Estimated by a model fitted to DFT

formula, functional, remark, ideal work of separation [J/m2]
F-43m InAs(100) covered by Pm-3m HoMg(100), ML-r2SCAN+rVV10, this method failed a lab check: work of separation, 2.79
Fm-3m ZrB12(100) covered by P6/mmm NbAu2(10-11), ML-r2SCAN+rVV10, -, 3.07
Fm-3m YH2(111) covered by Pm-3m YPd3(111), ML-r2SCAN+rVV10, -, 2.12
P42/mnm MoO2(100) on I4/mmm NbPd3(112), ML-r2SCAN+rVV10, -, 2.34
Fd-3m LaPt2(100) on P6/mmm SrPd5(10-10), ML-r2SCAN+rVV10, -, 3.55
C2/m Ni3Sn4(001) on Fm-3m Au(110), ML-r2SCAN+rVV10, -, 2.25
Fm-3m LaMg3(111) on Fm-3m Rh(111), ML-r2SCAN+rVV10, -, 3.78
Pmmn Ag3Sn(001) covered by I4/mcm Mo2B(101), ML-r2SCAN+rVV10, -, 2.82
I4/mcm Hf2Si(001) on Pbam Ru5Si3(010), ML-r2SCAN+rVV10, -, 4.79
Pnma ZrPtGe(101) on P4/nmm BiOBr(001), ML-r2SCAN+rVV10, this method failed a lab check: work of separation, 0.63
P63/mmc MoSe2(0001) covered by C2/m TaAs2(10-1), ML-r2SCAN+rVV10, this method failed a lab check: work of separation, 0.28
Cmcm CaAg(111) covered by I4/m Nb5Te4(100), ML-r2SCAN+rVV10, -, 0.76